Q: What does ML-r2SCAN give for Rb2TlAsO3 (P213)?
A: The ionic dielectric constant is 6.0.